Estimates for ideal, clean interfaces

1. body-centered cubic Mo(110) on monoclinic Ga4GeO8(20-1): estimated r2SCAN+rVV10 (remark: this method failed a lab check: work of separation) work of separation 1.1 J/m²
2. marcasite-type NiSb2(010) on orthorhombic Ru5Si3(010): estimated r2SCAN+rVV10 work of separation 3 J/m²
3. GdFeO3-type SrRuO3(100) on body-centered cubic Nb(110): estimated r2SCAN+rVV10 work of separation 3.5 J/m²
4. Fd-3m Ti2C(100) on R-3m KPrS2(10-14): estimated r2SCAN+rVV10 (remark: this method failed a lab check: work of separation) work of separation 1.1 J/m²
5. monoclinic V2Se9(110) on orthorhombic SrZrO3(010): estimated r2SCAN+rVV10 work of separation 0.5 J/m²
6. tetragonal BaZrN2(001) on tetragonal BaS3(100): estimated r2SCAN+rVV10 work of separation 0.6 J/m²
7. hexagonal NbB2(10-11) on rhombohedral GeTe(11-20): estimated r2SCAN+rVV10 (remark: this method failed a lab check: work of separation) work of separation 1.3 J/m²
8. body-centered cubic Mo(110) on orthorhombic Pb2OClF(111): estimated r2SCAN+rVV10 (remark: this method failed a lab check: work of separation) work of separation 1.6 J/m²
9. rhombohedral RbTmO2(0001) on orthorhombic SrHfO3(001): estimated r2SCAN+rVV10 work of separation 0.3 J/m²
10. cubic MgPd(111) on cubic Mo3Si(111): estimated r2SCAN+rVV10 work of separation 3.3 J/m²
11. P42/mnm RuO2(101) on I-42d CdGeAs2(110): estimated r2SCAN+rVV10 (remark: this method failed a lab check: work of separation) work of separation 1.1 J/m²
12. CaCu5-type ThIr5(11-21) on hexagonal AcCl3(10-10): estimated r2SCAN+rVV10 (remark: this method failed a lab check: work of separation) work of separation 0.7 J/m²
13. Y(0001) deposited on YF3(001): estimated r2SCAN+rVV10 (remark: this method failed a lab check: a work of adhesion's change between two substrates) work of separation 1.3 J/m²
14. P-3m1 AgScSe2(10-14) on P4/nmm CaHBr(001): estimated r2SCAN+rVV10 work of separation 0.4 J/m²
15. Fm-3m LaTe(100) on Fm-3m Mg2Sn(110): estimated r2SCAN+rVV10 (remark: this method failed a lab check: work of separation) work of separation 1 J/m²
16. cubic ZrRh3(100) on tetragonal MgAs4(100): estimated r2SCAN+rVV10 (remark: this method failed a lab check: work of separation) work of separation 3.2 J/m²
17. cubic ZrN(100) on hexagonal Re(10-10): estimated r2SCAN+rVV10 work of separation 3.2 J/m²
18. Pnma CoB(110) on Fd-3m LiZn(100): estimated r2SCAN+rVV10 work of separation 3.1 J/m²
19. hexagonal NbB2(0001) on cubic RuAl(111): estimated r2SCAN+rVV10 work of separation 5.2 J/m²
20. orthorhombic WTe2(001) on monoclinic Hf2Te(100): estimated r2SCAN+rVV10 work of separation 0.8 J/m²
21. orthorhombic SrHfO3(001) on orthorhombic CaZrO3(100): estimated r2SCAN+rVV10 work of separation 3.2 J/m²
22. hexagonal WN(10-10) on cubic CdS(110): estimated r2SCAN+rVV10 (remark: this method failed a lab check: work of separation) work of separation 0.4 J/m²
23. tetragonal ZnCN2(110) on cubic HgF2(110): estimated r2SCAN+rVV10 work of separation 0.9 J/m²
24. cubic VH2(111) on corundum-type Cr2O3(0001): estimated r2SCAN+rVV10 (remark: this method failed a lab check: work of separation) work of separation 1.9 J/m²
25. Im-3m W(110) on Fmmm Cs2P3(111): estimated r2SCAN+rVV10 (remark: this method failed a lab check: work of separation) work of separation 1.4 J/m²
26. Pu2C3-type Y2C3(110) on pyrite CuS2(110): estimated r2SCAN+rVV10 work of separation 3.3 J/m²
27. hexagonal LiO(0001) on orthorhombic SrCO3(001): estimated r2SCAN+rVV10 work of separation 1.5 J/m²
28. antifluorite Ir2P(100) on bixbyite-type Pr2O3(100): estimated r2SCAN+rVV10 (remark: this method failed a lab check: work of separation) work of separation 2 J/m²
29. ζ-Fe2N-type V2C(010) on rhombohedral Bi2Te3(0001): estimated r2SCAN+rVV10 (remark: this method failed a lab check: work of separation) work of separation 1.6 J/m²
30. body-centered cubic W(100) on rhombohedral ZnSnO3(11-20): estimated r2SCAN+rVV10 (remark: this method failed a lab check: work of separation) work of separation 3.8 J/m²
31. TiSi2(021) (Cmcm) on rhombohedral SmSI(0001): estimated r2SCAN+rVV10 (remark: this method failed a lab check: work of separation) work of separation 0.2 J/m²
32. C49 ZrSi2(010) on cubic ScB12(111): estimated r2SCAN+rVV10 work of separation 4.5 J/m²